Properties predicted by machine learning for known or invented materials (not calculations).

Q: What does ML-r²SCAN+rVV10 give for SnO2-TiO2-ZnO glass (19 mol% TiO2 and 10 mol% ZnO, balance SnO2) (remark: a learned potential made the glass)?
A: The modulus of elasticity in tension is 125 GPa.

Q: What does ML-r²SCAN+rVV10 give for amorphous Al45Hf39Si16 oxynitride with 45% N (remark: a learned potential made the glass)?
A: The modulus of elasticity in tension is 168 GPa.

Task: estimate the ML-r²SCAN+rVV10 result for In2O3-TiO2 glass (30.5 mol% TiO2, balance In2O3) (remark: a learned potential made the glass).
Answer: modulus of elasticity in tension 109 GPa

Q: What does ML-r²SCAN+rVV10 give for La2O3-Ta2O5 glass (36 mol% Ta2O5, balance La2O3) (remark: a learned potential made the glass)?
A: The modulus of elasticity in tension is 85 GPa.

Q: What does ML-r²SCAN+rVV10 give for GeO2-ZrO2-B2O3-Bi2O3 glass (22.3 mol% ZrO2, 3.7 mol% B2O3 and 2.7 mol% Bi2O3, balance GeO2) (remark: a learned potential made the glass)?
A: The modulus of elasticity in tension is 58 GPa.

Q: What does ML-r²SCAN+rVV10 give for ZrO2-doped Al2O3 glass (11.3 mol% ZrO2) (remark: a learned potential made the glass)?
A: The modulus of elasticity in tension is 162 GPa.

Q: What does ML-r²SCAN+rVV10 give for ZrO2-Y2O3-K2O glass (26.8 mol% Y2O3 and 3.9 mol% K2O, balance ZrO2) (remark: a learned potential made the glass)?
A: The modulus of elasticity in tension is 120 GPa.

Q: What does ML-r²SCAN+rVV10 give for amorphous Ni53Bi47 oxide (remark: a learned potential made the glass)?
A: The modulus of elasticity in tension is 58 GPa.